| crystal | symmetry | functional | remark | result |
|---|---|---|---|---|
| Ca2Sc | I4/mmm | ML-DFT-PBEsol | - | E_form 0.14 eV/atom |
| Pb₂AuBr₇ (210) | P2₁3, cubic | ML-r²SCAN+rVV10 | - | surface energy per unit area 0.22 J/m2 |
| interface of Al₀.₉₃₇₅In₀.₀₆₂₅As with In₀.₃₁₂₅Al₀.₆₈₇₅As₀.₉₃₇₅P₀.₀₆₂₅, (001) orientation, at the in-plane lattice constant of InAs | - | ML-HSE06 + spin-orbit coupling | this method failed a lab check | valence-band edge of In₀.₀₆₂₅Al₀.₉₃₇₅As above that of In₀.₃₁₂₅Al₀.₆₈₇₅As₀.₉₃₇₅P₀.₀₆₂₅ -0.04 eV |
| Sc₄CuN₂ (010) | Cmcm, orthorhombic | ML-DFT-r2SCAN | - | surface energy per unit area 1.58 J/m2 |